Estimates, from a fitted model

For each compound: ML-estimated static dielectric constant; ML-estimated highest phonon frequency [cm⁻¹]; ML-estimated optical dielectric constant; ML-estimated modulus of compression [GPa]
In3Cd2K13Te8S5, 8 276 4.3 20
Cr3Yb3H6N11, 16 2015 7.1 100
Ti3Co10O16, 15 682 5.0 170
SrSO3.9K0.1, 12 1178 2.7 63
Fm-3m Pb2Mg0.91Zn0.09WO6, 80 855 5.7 120
TlH3, 17 1855 5.1 19
PbTi0.37Hf0.63O3, 240 767 5.7 100
GdSr2B2ClO6, 10 1342 3.2 80